Estimated by a model fitted to DFT

Formula  Functional  Remark  Work per unit area to separate the interface into two free surfaces [J/m²]
CsPbCl3(110) (Pm-3m) on Gd3BiO3(100) (C2/m)  ML-estimated r2SCAN+rVV10  -  0.55
Im-3m Ta(110) on I4mm BaSrTi2O6(100) [perovskite (110)]  ML-estimated r2SCAN+rVV10  this method failed a lab check: work of separation  2.24
P63/mmc CuS(0001) on Pm-3m ScRh3(111)  ML-estimated r2SCAN+rVV10  -  2.95
P63/mmc Ru(0001) on Pm-3m ZrIr3(100)  ML-estimated r2SCAN+rVV10  -  5.39